# A fitted model's guesses for possibly hypothetical materials (not first-principles results)

| compound | symmetry | system | theory | remark | result |
|---|---|---|---|---|---|
| ZrSn₂S₄ (zirconium tin sulfide) | Pbam | 300 K | ML-r2SCAN meta-GGA | - | lattice thermal conductivity without isotope scattering 1.52 W m-1 K-1 |
| Ta(111)/single-layer h-BN contact | - | - | ML-r2SCAN+rVV10 with HSE06 band edges | this method failed a lab check | Schottky barrier Φ_n 1.46 eV |
| Ca-Zn-Al compound CaZnAl | C2/m | (112̄) face | ML-r2SCAN meta-GGA | - | electron work function 3.40 eV |
| junction between AlAs and Ga₀.₈₇₅Al₀.₁₂₅As (substrate: InP(110)) | - | - | ML-HSE06+SOC | this method failed a lab check | valence band offset ΔE_v (positive if lower in Al₀.₁₂₅Ga₀.₈₇₅As) -0.49 eV |
| Rb3Au3Sb2 | R-3m | (0001) surface, from the bulk band edges | ML-r2SCAN+rVV10 | - | ionization potential (IP) 2.98 eV |
| Ba2Ti3Zn10Pt9 | P63/mmc | - | ML-r2SCAN meta-GGA | - | formation energy per atom -0.69 eV/atom |
| Zr₆Pd₁₆Ge₇ (zirconium palladium germanide) | Fm3̄m | - | ML-r2SCAN, from the Fermi surface | - | average plasma frequency 2.15 eV |
| VTiN₂ (vanadium titanium nitride) | R3̄m | - | ML-r2SCAN+rVV10 | - | formation energy per atom -1.67 eV/atom |
| ordered Hf₀.₂₅Zr₀.₇₅N | P3̄m1 | - | ML-r2SCAN meta-GGA | - | predicted band gap E_g 0.00 eV |
| HfNi₂Sn₂TiZn₂ | P4̄m2 | - | ML-r2SCAN meta-GGA | - | plasma frequency ω_p 2.89 eV |
| K₃Ir₆Bi₅Si (potassium iridium bismuth silicide) | Imm2 | - | ML-r2SCAN meta-GGA | - | B_0 56 GPa |
| Ag₂BeGeSe₂Te₂ | C2 | (100) face | ML-r2SCAN meta-GGA | - | ionization potential (IP) 4.95 eV |
| GeLiS₂ | Pnma | neutral missing S atom, S-rich conditions | ML-r2SCAN meta-GGA | - | formation energy 1.43 eV |
| La3FeGaSe7 | P63 | (10-10) surface | an ML model of the study of adsorption in HSE06+D4 (starting from r2SCAN+rVV10's structures) | - | HSE06+D4 adsorption energy of hydrogen 0.20 eV |
| Ca-La-Ag compound CaLa₂Ag₂ | P4/mbm | - | ML-HSE06 hybrid DFT | - | predicted band gap E_g 0.00 eV |
| GdCuOTe | P4/nmm | - | ML-r2SCAN meta-GGA | - | m_e* 1.68 mₑ |